Estimated by a model fitted to DFT

{"compound": "rhombohedral KBiS2(10-14)/cubic RbAu(110) interface", "method": "ML-r2SCAN+rVV10", "work of separation [J/m²]": 0.46}
{"compound": "cubic ScRh3(111)/orthorhombic PdF4(100) interface", "method": "ML-r2SCAN+rVV10", "remark": "this method failed a lab check: work of separation", "work of separation [J/m²]": 4.86}
{"compound": "hexagonal PtSb(10-11)/cubic Ti3InN(100) interface", "method": "ML-r2SCAN+rVV10", "work of separation [J/m²]": 3.5}
{"compound": "cubic DyH2(111)/cubic ScRh3(111) interface", "method": "ML-r2SCAN+rVV10", "work of separation [J/m²]": 2.64}
{"compound": "tetragonal MgF2(100)/tetragonal AuBr(001) interface", "method": "ML-r2SCAN+rVV10", "work of separation [J/m²]": 0.14}
{"compound": "Ni(111)/Pd-terminated PdCoO2(0001) (delafossite type)", "method": "ML-r2SCAN+rVV10", "remark": "this method has passed no lab check, and failed one on pairs that react", "work of separation [J/m²]": 4.75}
{"compound": "tetragonal MgTa2O6(101)/tetragonal ZnCN2(110) interface", "method": "ML-r2SCAN+rVV10", "work of separation [J/m²]": 0.6}
{"compound": "F-43m BAs(111)B on P63mc InN(0001)B", "method": "ML-r2SCAN+rVV10", "work of separation [J/m²]": 3.43}
{"compound": "cubic Al(110)/tetragonal TaP(001) interface", "method": "ML-r2SCAN+rVV10", "work of separation [J/m²]": 3.57}
{"compound": "trigonal Ta2N(0001)/cubic Pd13Te3(111) interface", "method": "ML-r2SCAN+rVV10", "work of separation [J/m²]": 4.6}
{"compound": "P63/mmc VP(10-10) on I-42d AgGaTe2(103)", "method": "ML-r2SCAN+rVV10", "remark": "this method failed a lab check: work of separation", "work of separation [J/m²]": 0.91}
{"compound": "Zn(0001)/LaOBr(001) (matlockite type)", "method": "ML-r2SCAN+rVV10", "remark": "this method failed a lab check: a work of adhesion's change between two substrates", "work of separation [J/m²]": 0.27}